Estimated by a model fitted to DFT

## Mg(10-10) [P63/mmc]/Ru2Si(001) [Pnma] stack
estimated r2SCAN+rVV10 results
work of interfacial separation: 2.7 J/m^2

## CuAl2(101) [I4/mcm]/Ag2O(100) [Pn-3m] stack
estimated r2SCAN+rVV10 results
remark: this method failed a lab check: work of separation
work of interfacial separation: 3.3 J/m^2

## P6/mmm HfB2(0001) on Pm-3m ScAl3(110)
estimated r2SCAN+rVV10 results
work of interfacial separation: 3.6 J/m^2

## GaF3(01-12) [R-3c]/Sr3GeO(010) [Pnma] stack
estimated r2SCAN+rVV10 results
work of interfacial separation: 2.3 J/m^2

## Cr3C2(001) [Pnma]/Hf(10-10) [P63/mmc] stack
estimated r2SCAN+rVV10 results
work of interfacial separation: 4.4 J/m^2

## VIr3(111) [Pm-3m]/Na2Te(111) [Fm-3m] stack
estimated r2SCAN+rVV10 results
remark: this method failed a lab check: work of separation
work of interfacial separation: 0.9 J/m^2

## Cmcm YSi(001) on F-43m GaAs(110)
estimated r2SCAN+rVV10 results
remark: this method failed a lab check: work of separation
work of interfacial separation: 1.1 J/m^2

## PdHg(110) [P4/mmm]/Bi2Ru2O7(111) [Fd-3m] stack
estimated r2SCAN+rVV10 results
work of interfacial separation: 1 J/m^2